Estimated by a model fitted to DFT

ML-estimated HSE06 run on zinc-blende ZnS, first-neighbour pair formed by the Mg-on-Zn substitution and one Br atom in place of a host S atom (remark: shallow levels aren't counted) finished: location of ε(+1/-1) above the valence band edge = 3.05 eV
estimated HSE06 run on rock-salt MgO, Sc_Mg-Te_O complex finished: neutral complex dissociation energy = 0.37 eV
estimated HSE06 run on monoclinic ZrO2 (P21/c), nearest-neighbour pair of F on the O sublattice and substitutional Ba on the Zr site finished: complex binding energy, Ba_Zr(-2) + F_O(+1) → Ba_Zr–F_O(-1) = 0.9 eV
estimated HSE06 run on B4 ZnO, Ti on Zn's site next to interstitial Zn (remark: shallow levels aren't counted) finished: location of ε(+4/+3) above the valence band edge = 1.42 eV
ML-HSE06 run on SnO (P4/nmm), Pd migration by the interstitial mechanism, tetragonal, charge 0 finished: migration enthalpy = 0.6 eV
ML-predicted HSE06 run on HfSiO4 (I41/amd), complex of a Cl atom occupying an O site and La in place of one Hf atom finished: complex binding energy, Cl_O(-1) + La_Hf(-1) → Cl_O–La_Hf(-2) = 0 eV
ML-predicted HSE06 run on bixbyite Y2O3, Ca at a site normally held by Y and an interstitial C atom side by side finished: binding energy of the pair in charge state -2 = -0.11 eV
ML-estimated r2SCAN run on YOF (R-3m), Ru in interstitial configuration with charge +1, rhombohedral finished: migration barrier = 2.16 eV